Note: every value here is a machine-learned estimate of the named method's result; none was calculated or measured. Some random noise has been added.

For the Ca_Al-P_O associate in θ-Al2O3, we find the ML-predicted DFT-HSE06 binding energy (positive if they attract) (between neutral defects) to be about 0.7 eV.
The ML-predicted DFT-r2SCAN functional places the relaxed film-substrate work of separation for the Al(111)/B-terminated VB2(0001) interface with 1.6e14 zirconium atoms per square centimetre (remark: not checked against measurements) at 2.02 J/m2.
Next is VB(111) covered first with 1/2 ML of phosphorus and then with Co(0001) (remark: not checked against measurements), where ML-predicted DFT-r2SCAN puts the film-substrate work of separation (including relaxation, with the impurity remaining on the surface where it is more stable) at about 2.4 J/m2.
For reference, the ML-predicted DFT-r2SCAN film-substrate work of separation (including relaxation, with the impurity remaining on the surface where it is more stable) for ZrC(001) coated with NiAl(110), with 0.42 ML of zirconium at the boundary (remark: not checked against measurements) is about 2.64 J/m2.
The short answer is that the ML-predicted DFT-HSE06 binding energy (neutral defects, > 0 is attractive) for a vacancy of Al next to interstitial Fe in rhombohedral LaAlO3 (R-3c) is about 8.5 eV.
The table lists the ML-predicted DFT-HSE06 E_b for neutral defects (positive = bound) for a pair made of a Li interstitial defect and substitutional H in diamond cubic Si (Fd3̄m) as 2.0 eV.
For a system consisting of a defect pair of a Zr-for-B substitution and a Re-for-B substitution in h-boron nitride (P63/mmc), the ML-predicted DFT-HSE06 binding energy of the complex for neutral pair from neutral constituents (> 0 is attractive) is 1.57 eV.
The binding energy (positive if they attract) (between neutral defects) obtained with ML-predicted DFT-HSE06 for Sc on Ge's site next to Se on Ge's site in zinc-blende SiGe (F-43m, an ordered alloy) is 1.4 eV.
The ML-predicted DFT-r2SCAN value of the interface segregation energy (referenced to the dopant inside the semiconductor, negative if the best interface site attracts it) for carbon at an interstitial site at the interface of Si(100) with an overlayer of TaYO4 (remark: an idealized interface; a learned potential made the glass) is about -1.1 eV.
Question: For the Ag_{B}-Ag_{i} complex in h-BN, what is the complex binding energy (neutral defects, isolated defects minus complex) in ML-predicted DFT-HSE06? Answer: 5.4 eV.
The ML-predicted DFT-HSE06 number for the E_bind (neutral defects, positive means attraction) of the Alᵢ-Br_{Ge} complex in diamond-cubic Ge (#227) is 3.2 eV.
Property: energy of segregation (dopant at the optimal interface site minus dopant in the semiconductor); system: magnesium on the Ge sublattice at the interface that Ge(100) forms with ScSi (CrB type) (remark: an idealized interface); ML-predicted DFT-r2SCAN value: -2.3 eV.
For reference, the ML-predicted DFT-r2SCAN interfacial segregation energy for a single germanium atom replacing Si sitting between the Ni3B film and the Si(110) surface (remark: an idealized interface) is 0.1 eV.
With ML-predicted DFT-r2SCAN, the relaxed interfacial work of separation for Mg(0001) on B-terminated MgB2(0001) with zirconium at 0.43 monolayer coverage trapped beneath the film (remark: not checked against measurements) is 2.3 J/m2.
With ML-predicted DFT-r2SCAN, the segregation energy (energy change on moving the dopant from inside the semiconductor to its most stable interface site) for the Na_i defect at an interface site in the Ru (hcp)/Ge(100) stack (remark: an idealized interface) is about -1.7 eV.
In the case of the vacancy-dopant cluster Al2Mg2V in diamond cubic Si (Fd-3m) (remark: all defects neutral), the total binding energy from ML-predicted DFT-HSE06 is about 5.6 eV.
